Machine-learning estimates, not calculations

crystal  space group  system  theory  result
α-Al2O3  -  interstitial Li atom and substitutional N on the O site on neighbouring sites  ML-estimated HSE06  complex binding energy with E_F at the valence band's top -1.08 eV
Hf0.5Zr0.5O2 in hafnia's polar orthorhombic form, with Hf and Zr in alternate (001) planes  -  Ta_Hf-Ta_Hf complex  ML-estimated HSE06  binding energy of the neutral pair 0.23 eV
wurtzite GaN  -  complex of Si on the N site and a Cu_i interstitial  ML-predicted HSE06  pair binding energy at total charge +4 -0.01 eV
o-HfO2  Pca21  one Cd atom in place of a host Hf atom in the first coordination shell of one Co atom in an interstitial position  ML-estimated HSE06  energy gain upon Cd_Hf(-2) + Co_i(+3) → Cd_Hf–Co_i(+1) 1.97 eV
3C-SiC  -  nearest-neighbor pair of a Co atom at an interstitial site and Sb replacing a C atom  surrogate HSE06  energy gain upon Sb_C(+1) + Co_i(+1) + e⁻ → Sb_C–Co_i(+1) -0.36 eV
β-Ga2O3  -  complex of La replacing a Ga atom and Zn at a Ga site  ML-estimated HSE06  binding energy evaluated at the host's own trapped hole's level 0.05 eV